{"formula": "silver containing dissolved iodine at 800 kelvin", "xc": "ML-r2SCAN", "segregation free energy at grain boundaries (ΔF_seg) [eV]": -0.60}
{"formula": "triclinic CaInSn", "sg": "P-1, No. 2", "case": "(110) facet", "xc": "ML-r2SCAN", "surface energy γ [J m-2]": 0.57}
{"formula": "tetragonal LaSc9", "sg": "P4/nmm, No. 129", "xc": "ML-r2SCAN", "G [GPa]": 28.4}
{"formula": "monoclinic BiGaLi2O4S4Ti2", "sg": "P2_1/c, No. 14", "case": "at 300 K", "xc": "ML-r2SCAN", "isotope-pure lattice thermal conductivity (LTC) [W m-1 K-1]": 2.52}
{"formula": "amorphous Ge/Ga-doped SnO2 (13 cation % Ge and 4 cation % Ga)", "xc": "ML-r2SCAN+rVV10", "remark": "a learned potential made the glass", "formation energy [eV/atom]": -1.72}
{"formula": "monoclinic Cs3I15Li6Rb3Y", "sg": "C2/c, No. 15", "xc": "ML-r2SCAN and r2SCAN+rVV10", "high-frequency relative permittivity": 3.16}
{"formula": "monoclinic BiSc7Se12", "sg": "C2/m, No. 12", "case": "neutral Sc monovacancy (VSc), Sc-rich", "xc": "ML-r2SCAN", "E_form [eV]": 6.77}
{"formula": "cubic W (tungsten)", "sg": "Im-3m, No. 229", "case": "Rh as a dilute alloying solute", "xc": "ML-r2SCAN", "solution energy E_sol (elemental solute reference) [eV]": 0.97}
{"formula": "Ag4ZnSeS2", "sg": "P-1", "case": "temperature: 300", "xc": "ML-r2SCAN", "isotopically pure average lattice thermal conductivity at 300 K (r2SCAN, BTE) [W m-1 K-1]": 0.37}
{"formula": "SrTiF6", "sg": "R-3m", "case": "(11-20) surface", "xc": "ML-r2SCAN+U+rVV10", "valence band maximum below the vacuum level [eV]": 9.80}
{"formula": "rhombohedral Al2As5Bi3", "sg": "R-3m, No. 166", "xc": "ML-r2SCAN", "Drude plasma frequency [eV]": 2.89}
{"formula": "amorphous Ga-Sn-Hf-O (cation ratio Ga:Sn:Hf = 48:34:18)", "xc": "ML-r2SCAN", "remark": "a learned potential made the glass", "static dielectric constant": 14.0}